Surrogate-model predictions

1. diamond-type carbon(001) with a calcium(001) overlayer: surrogate r2SCAN+rVV10 (remark: this method failed its lab check) work of separation 2.49 J/m²